formula & space group & case & functional & remark & result \\
\hline
Fe2Ni intermetallic & I41/amd & neutral vacant Fe site (VFe), Fe-rich growth conditions & ML-DFT-r2SCAN & - & energy of formation 1.67 eV \\
Cu3RuPt3W2 intermetallic & P-4m2 & - & ML-DFT-r2SCAN & - & bulk modulus 254 GPa \\
ScNH3Br3 & P-1 & - & ML-r2SCAN+rVV10 & - & bulk modulus 13.1 GPa \\
β-AlGaO3/β-AlIn0.5Ga0.5O3 on β-Al0.25Ga1.75O3(010) & - & - & an ML model of a dielectric-dependent hybrid + SOC & this method failed a lab check & conduction-band edge of β-AlIn0.5Ga0.5O3 above that of β-AlGaO3 -1.12 eV \\